Estimates for ideal, clean interfaces

- tetragonal V3B2(100)/cubic LaZn(110): ML-estimated r2SCAN+rVV10 interfacial work of separation 3.17 J m-2